Rough figures, taken from calculations and perturbed at random

Calculations on aluminum substituting for hafnium next to a titanium atom occupying a hafnium site in o-HfO2 [Pca21] with approximate HSE06 yield a reaction energy gain for Al_Hf(-1) + Ti_Hf(-1) → Al_Hf–Ti_Hf(-2) of -0.37 eV.
Calculations on the first-neighbour pair formed by a single Y atom replacing Zr and a vacancy left by a missing O atom in HfZrO4 [Pc] (an ordered alloy) with approximate HSE06 yield a binding energy with the Fermi level at the conduction band's bottom of -0.14 eV.
Calculations on substitutional Al on the Ga sublattice paired with Cl substituting for O in β-Ga2O3 with approximate HSE06 yield an energy lowering upon pairing, Al_Ga(0) + Cl_O(+1) → Al_Ga–Cl_O(+1) of 0 eV.
With approximate HSE06, we obtain for P on C's site next to a vacancy of C in C [Fd-3m] a defect-pair binding energy for P_C(+1) + v_C(-1) → P_C–v_C(0) of 5.83 eV.
With approximate HSE06, we obtain for the first-neighbour pair formed by N on the O sublattice and the Ge_La substitutional defect in hexagonal La2O3 (remark: the host may rearrange around N_O(+2)) a pair binding energy (Ge_La(+1) + N_O(+2) → Ge_La–N_O(+3)) of 0.99 eV.
With approximate HSE06, we obtain for As on Si's site next to Sb on Si's site in silicon a binding energy when E_F lies at the conduction band's bottom of 0.4 eV.
Calculations on Ga on Ge's site next to interstitial H in rutile GeO2 with approximate HSE06 yield a binding energy, neutral complex from neutral partners of 4.26 eV.
Calculations on F replacing an O atom paired with a Si vacancy in zircon, ZrSiO4 with approximate HSE06 (remark: F_O–v_Si(+1) can rearrange into a lower defect; the host may rearrange around F_O–v_Si(+1); F_O–v_Si can rearrange into a lower defect; v_Si(0) can rearrange into a lower defect; the host may rearrange around v_Si(0); v_Si can rearrange into a lower defect) yield a binding energy with the Fermi level at the valence band's top of 1.59 eV.
Calculations on a hydrogen interstitial beside a hafnium vacancy in HfSiO4 [I41/amd] with approximate HSE06 (remark: the host may rearrange around v_Hf–H_i(+2); the host may rearrange around v_Hf(+1)) yield a charge-conserving binding energy for v_Hf(+1) + H_i(+1) → v_Hf–H_i(+2) of 1.74 eV.
Calculations on the Ag_Zn substitutional defect adjacent to Mg occupying one Zn site in wurtzite ZnO with approximate HSE06 yield an energy released by the reaction Ag_Zn(+1) + Mg_Zn(0) → Ag_Zn–Mg_Zn(+1) of 0.13 eV.
Calculations on the As_N-Be_Ga complex in wurtzite GaN with approximate HSE06 (remark: As_N–Be_Ga can rearrange into a lower defect) yield a defect-pair binding energy for As_N(0) + Be_Ga(0) → As_N–Be_Ga(0) of 1.6 eV.
With approximate HSE06, we obtain for a Zr_In substitution beside Ga at an In site in bixbyite In2O3 [Ia-3] a binding energy when E_F lies at the host's own trapped hole's level of 0.03 eV.